Estimates from a network trained on simulations for known or invented materials (not simulated directly):

We ran ML-r²SCAN on the (111) surface of TlHPO3 (P21/c) (from the bulk band edges) and found that its valence band maximum below the vacuum level is 6.40 eV.